| compound | symmetry | functional | remark | result |
|---|---|---|---|---|
| monoclinic RuTiO4 | P21/c | ML-r2SCAN+U | - | hole effective mass 2.9 m_0 |
| In0.3125Al0.6875As0.375P0.625/In0.1875Al0.5Ga0.3125P, pseudomorphic on GaAs(001) | - | ML-HSE06 + SOC | this method failed a lab check | valence band discontinuity ΔE_v (positive if higher in In0.3125Al0.6875As0.375P0.625) 0.0 eV |
| monoclinic Cd4Li3BaSbCl10 | C2/m | ML-r2SCAN meta-GGA | - | r2SCAN electronic dielectric constant 3.7 |
| monoclinic FeTl2Cl4 | P21 | ML-r2SCAN+U+rVV10 and HSE06 | - | ε_inf 3.7 |